To the reader: each result here is what a machine-learned model estimates the named functional would give, not a calculation or measurement. Some random noise has been added.

Our estimated r²SCAN estimate of the dopant segregation energy (best interface site relative to the semiconductor interior, negative if the interface is preferred) for As on a host lattice site at the plane of contact between amorphous Ta0.7Ga0.3O2.2 and Si(100) (remark: an idealized interface; a learned potential made the glass) is -0.5 eV.
For the Zn (hcp)/Si(100) interface with the Mo interstitial (remark: an idealized interface), the dopant segregation energy (positive if the dopant prefers the semiconductor interior to every interface site) at the estimated r²SCAN level of theory is -0.72 eV.
Question: For an extra Li atom between lattice sites placed at the Ru-on-SiGe(100) interface (remark: an idealized interface), what is the best-site segregation energy (interface minus semiconductor interior) in estimated r²SCAN? Answer: -0.36 eV.
For the segregation energy per dopant atom for a single B interstitial where CoSi2 (fluorite type) meets Si(110) (remark: an idealized interface), the estimated r²SCAN value is -2.2 eV.
The estimated r²SCAN number for the segregation energy (best interface site versus semiconductor bulk, negative values favour pile-up) of a single Hf interstitial where Nb3Ge meets Si(111) (remark: an idealized interface) is about -3.6 eV.
If you need the interface segregation energy (referenced to the dopant inside the semiconductor, negative if the best interface site attracts it) for Bi on a host lattice site at the Mo2C/SiGe(100) interface (remark: an idealized interface), estimated r²SCAN gives about -0.96 eV.
If estimated r²SCAN is used for one F atom in an interstitial position at an interface site in the Al (fcc)/Si(111) stack (remark: an idealized interface), the resulting solute segregation energy (energy with the dopant at its preferred interface site less that with it in the semiconductor) is -1.73 eV.
At the estimated r²SCAN level, the dopant segregation energy (best interface site relative to the semiconductor interior, negative if the interface is preferred) for an extra F atom between lattice sites in the interfacial region of Pd2Ge (Fe2P type)/Si(111) (remark: an idealized interface) is 0.2 eV.
We report the estimated r²SCAN segregation energy (best interface site versus semiconductor bulk, negative values favour pile-up) for the B_Ge substitutional defect located at the Ge(100)/Sc5Si3 boundary (remark: an idealized interface) as -0.6 eV.
The estimated r²SCAN functional places the bulk-to-interface segregation energy for one F atom in an interstitial position at the interface between VGe2 (CrSi2 type) and Si(111) (remark: an idealized interface) at about -1.9 eV.
For the best-site segregation energy (interface minus semiconductor interior) for substitutional Be on the Si site where PtGe meets Si(111) (remark: an idealized interface), the estimated r²SCAN value is -2.4 eV.
Next is S at a site normally held by Si at the boundary between Si(100) and a film of Pt3Ga (remark: an idealized interface), where estimated r²SCAN puts the dopant segregation energy at -2.3 eV.
